Crystal; Space group; Method; Result
Sr10MgZnSe6S6; C2; ML-r2SCAN+rVV10; highest LO phonon frequency at Γ 290 1/cm
tetragonal Nb₃Ga₂Ni₂₀B₂Ir₃; I4̄m2, No. 119; ML-r2SCAN; interband imaginary permittivity ε″ at 5 eV 8.0